- Zn(0001)/SrO(001) stack: ML-r2SCAN+rVV10 with HSE06 band edges electron barrier 2.18 eV
- Ta(110)/PbWO4(001) stack: ML-r2SCAN+rVV10 with HSE06 band edges electron barrier 1.30 eV
- CuAu(101)/corundum-structured Ga2O3(11−20) stack: ML-r2SCAN+rVV10 with HSE06 band edges electron barrier 0.86 eV
- Pd(111)/NaF(001) stack: ML-r2SCAN+rVV10 with HSE06 band edges electron barrier 4.70 eV
- Cu(111)/BeO(10−10) stack: ML-r2SCAN+rVV10 with HSE06 band edges electron barrier 5.34 eV
- Zr(0001)/CeO2(110) stack: ML-r2SCAN+rVV10 with HSE06 band edges electron barrier 0.58 eV
- Ag(001)/SrMoO4(112) stack: ML-r2SCAN+rVV10 with HSE06 band edges electron barrier 0.98 eV
- Pd(001)/LiF(110) stack: ML-r2SCAN+rVV10 with HSE06 band edges electron barrier 6.37 eV
- Ta(110)/LiCl(110) stack: ML-r2SCAN+rVV10 with HSE06 band edges electron barrier 3.00 eV
- Ce(001)/rutile-structured TiO2(100) stack: ML-r2SCAN+rVV10 with HSE06 band edges electron barrier 0.24 eV
- CuAu(101)/Nb2O5(111) stack: ML-r2SCAN+rVV10 with HSE06 band edges electron barrier 0.66 eV
- Tl(0001)/NaCl(001) stack: ML-r2SCAN+rVV10 with HSE06 band edges electron barrier 2.48 eV
- Mo(110)/tetragonal zirconia-structured ZrO2(001) stack: ML-r2SCAN+rVV10 with HSE06 band edges electron barrier 1.28 eV
- CuPd(110)/corundum-structured Al2O3(11−20) stack: ML-r2SCAN+rVV10 with HSE06 band edges electron barrier 3.63 eV
- In(101)/BaO(110) stack: ML-r2SCAN+rVV10 with HSE06 band edges electron barrier 0.39 eV
- TiN(001)/tetragonal zirconia-structured HfO2(001) stack: ML-r2SCAN+rVV10 with HSE06 band edges electron barrier 1.25 eV
- Pd(001)/β-silicon nitride-structured Si3N4(10−10) stack: ML-r2SCAN+rVV10 with HSE06 band edges electron barrier 4.00 eV
- Mg(0001)/Li3PO4(010) stack: ML-r2SCAN+rVV10 with HSE06 band edges electron barrier 3.45 eV
- Pd(111) on Si3N4(10−10) (α-silicon nitride structure): ML-r2SCAN+rVV10 with HSE06 band edges electron barrier 4.43 eV
- Ga(010)/HfSiO4(100) stack: ML-r2SCAN+rVV10 with HSE06 band edges electron barrier 2.51 eV
- Ag(001)/AlN(11−20) stack: ML-r2SCAN+rVV10 with HSE06 band edges electron barrier 2.97 eV
- Mo(110)/HfGeO4(001) stack: ML-r2SCAN+rVV10 with HSE06 band edges electron barrier 1.95 eV
- Pd(111)/V2O5(001) stack: ML-r2SCAN+rVV10 with HSE06 band edges electron barrier 0.54 eV
- Cu3Au(111)/BaO-terminated BaZrO3(001) stack: ML-r2SCAN+rVV10 with HSE06 band edges electron barrier 2.09 eV